Compound & Space group & Case & Theory & Remark & Result \\
\hline
CoAl(110) coating on KBr(110) & - & - & ML-r2SCAN+rVV10 with HSE06 band edges & - & electron injection barrier 2.29 eV \\
In$_5$As$_3$Se$_3$ & No. 157 & selenium-on-arsenic antisite defect & ML-hybrid DFT (HSE06) & further charges may be stable & acceptor level (0/-) above E$_v$ 1.18 eV \\
ThNiSi(11$\bar{2}$1) slab & No. 187 & - & ML-DFT (r2SCAN) & - & E$_{surf}$ 1.49 J m⁻² \\
KTbO2 & R-3m & - & an ML model of an optimally tuned hybrid & 4f levels left out & estimated energy band gap 6.60 eV \\
Sr9Be9N4O12 & P1 & - & ML-r2SCAN+U and HSE06 & - & low-frequency dielectric constant 13.0 \\
V$_2$InC & No. 194 & - & ML-DFT (r2SCAN) & - & r2SCAN plasma frequency 3.34 eV \\
CoNiCu$_2$(101) slab & No. 123 & - & ML-DFT (r2SCAN) & - & CH$_3$ adsorption energy using the regularized-restored SCAN (r²SCAN) functional 0.44 eV \\
Pd(001) coating on YTaO$_4$($\bar{1}$11) & - & - & ML-r2SCAN+rVV10 with HSE06 band edges & - & electron injection barrier 2.40 eV \\
Al$_{0.6875}$In$_{0.3125}$N/Ga$_{0.5}$Al$_{0.5}$N interface on a (0001) GaN substrate & - & - & ML-HSE06 + spin-orbit coupling & this method failed a lab check & valence band offset E$_v$(first layer) − E$_v$(second layer) 0.31 eV \\
V$_2$WCr & No. 123 & - & ML-DFT (r2SCAN) & without LO-TO splitting & highest phonon wavenumber at q = 0 (without LO–TO splitting) 316 cm-1 \\
MgAg$_2$SnGeSe$_{11}$ & No. 82 & - & ML-DFT (r2SCAN) & - & estimated energy band gap 0.99 eV \\
LaHfO2(AsO4) & Pbcn & - & ML-r2SCAN+rVV10 & - & estimated energy band gap 4.57 eV \\
Sc8Co4Cu3Ag9 & P31c & - & ML-DFT (r2SCAN) & - & estimated energy band gap 0.00 eV \\
a-Se$_{31}$Te$_{30}$Ge$_{28}$As$_{11}$ & - & - & ML-hybrid DFT (HSE06) & a learned potential made the glass & estimated bandgap energy with band tails omitted 1.61 eV \\
hydrogen in copper at 750 K & - & - & ML-DFT (r2SCAN) & - & ΔG$_{seg}$ (bulk → GB) -0.20 eV \\
Li$_2$HfS$_3$(100) slab & No. 12 & from the bulk band edges & ML-DFT (r2SCAN) & - & E$_{vac}$ − E$_{VBM}$ 5.70 eV \\
hcp Er(0001) grown on trigonal La$_2$O$_2$S(0001) & - & - & ML-r2SCAN+rVV10 & this method failed a lab check & work of separation per unit area 1.66 J m⁻² \\
La$_2$RhPt$_3$Ge$_4$ & No. 115 & - & ML-DFT (r2SCAN) & - & estimated energy band gap 0.00 eV \\
a-Ga$_2$O$_3$-MgO (36.1 mol% MgO, balance Ga$_2$O$_3$) & - & - & ML-DFT (r2SCAN) & a learned potential made the glass & total dielectric constant (electronic + ionic) 10.9 \\
C$_{12}$H$_{12}$BN$_8$Tl(01$\bar{1}$) slab & No. 2 & from the bulk band edges & ML-hybrid DFT (HSE06) & - & E$_{vac}$ − E$_{VBM}$ 6.49 eV \\
Ti$_2$CrO$_6$ & No. 58 & temperature: 300 K & ML-r2SCAN+U & - & isotopically pure lattice thermal conductivity 6.7 W m-1 K-1 \\
amorphous Al40As30Y30 oxide & - & - & ML-DFT (r2SCAN) & a learned potential made the glass & estimated E$_g$ (with band tails) 3.93 eV \\
Ba$_2$Li$_3$Cr$_3$Cl$_3$O$_{11}$ & No. 88 & - & ML-r2SCAN+rVV10 & - & shear modulus G 19.3 GPa \\
Pt$_3$Cd gate on a-SiO$_2$ & - & - & ML-DFT (r2SCAN) & a learned potential made the glass; this method failed a lab check & metal gate effective work function 4.31 eV \\